Predictions of a model fitted to DFT for possibly hypothetical materials (not calculations)

Compound  Symmetry  Theory  Modulus of hydrostatic compression [GPa]
rhombohedral Sr₂IrRuGa₆  R3̄m  ML-DFT-r2SCAN  83